Predictions of a model fitted to DFT for known or invented materials (not first-principles results).

a Lu/H-terminated diamond(111) Schottky contact was studied in ML-DFT (r2SCAN), where its specific interfacial energy equals 0.2 J m-2. The point defect H(i) in tetragonal double perovskite Sr2GaSbO6 was studied in ML-r2SCAN with HSE06 band edges (remark: further charges may be stable), where its (+/0) charge transition level above the VBM equals 3.2 eV. Within an ML model of the study of adsorption in HSE06+D4 (starting from r2SCAN's structures), the (0 1 0) facet of LiGe2P3 (Cmc21) is found to have a S adsorption energy (HSE06+D4) of -0.4 eV. Within ML-HSE06+SOC, the In0.4375Al0.375Ga0.1875As–In0.0625Al0.9375As0.875Sb0.125 heterointerface grown on InP(001) (remark: this method failed a lab check) is found to have a valence band offset E_v(In0.4375Al0.375Ga0.1875As) − E_v(In0.0625Al0.9375As0.875Sb0.125) of 0.0 eV. a-Si19Sb61S20 was studied in ML-r2SCAN+rVV10 (remark: a learned potential made the glass), where its density equals 4.7 g/cm³. The (2 2 -3) facet of Th3As2N2 (C2/m) was studied in ML-DFT (r2SCAN), where its ionization potential (IP) equals 4.0 eV. Within ML-DFT (r2SCAN), Pr6Fe13Ge (I4/mcm) is found to have an E_f of 0.0 eV atom⁻¹. Within ML-r2SCAN and PBEsol+U, Mg8Hg3CdS12 (P1) is found to have an optical dielectric constant of 5.0. Tc2Ir3Pt3 (P63/mmc) was studied in ML-r2SCAN, from the Fermi surface, where its directionally averaged Drude plasma energy equals 4.6 eV. A neutral N vacancy in Pb4P6ON12 (I-43m) (N-rich) was studied in ML-DFT (r2SCAN), where its formation energy equals 2.6 eV. The (001) surface of CsRh2O4 (Pnma) was studied in ML-DFT (r2SCAN), where its WF equals 2.3 eV. Within ML-DFT (r2SCAN), LiHgZn3YS6 (P-1) is found to have a predicted E_g of 2.2 eV.